Task: estimate the ML-r²SCAN result for Ca<sub>13</sub>AgBi<sub>11</sub> in P4/mmm.
Answer: bulk modulus 39 GPa

Task: estimate the ML-r2SCAN with spin–orbit coupling result for In<sub>4</sub>Bi<sub>6</sub>O<sub>15</sub> in R3.
Answer: VB spin splitting 4.33 meV

Task: estimate the ML-r2SCAN+rVV10 with HSE06 band edges result for P4<sub>2</sub>/nmc HfO<sub>2</sub>(100) on a R-3m GaGeTe(0001) substrate.
Answer: CBM of HfO<sub>2</sub> relative to GaGeTe 3.33 eV

Q: What does ML-HSE give for Sc<sub>3</sub>BiO<sub>6</sub> in Cmc2<sub>1</sub>?
A: The electronic polarizability volume is 17.0 Å³ per formula unit.

Q: What does ML-r²SCAN give for Hf<sub>2</sub>CAl in R-3m?
A: The phonon cutoff frequency is 624 cm-1.

Q: What does ML-r2SCAN+rVV10 give for Ba2Ag4SnAs3 in P-4m2?
A: The C<sub>66</sub> is 24.7 GPa.

Task: estimate the ML-r²SCAN result for MgHPO<sub>4</sub> in P1.
Answer: maximum longitudinal piezoelectric coefficient d<sub>33</sub>* 2.7 pC/N

Q: What does ML-r²SCAN give for Y<sub>2</sub>Zn<sub>2</sub>Pd<sub>3</sub>B<sub>4</sub> in Fmmm?
A: The longitudinal sound velocity is 5.71 km/s.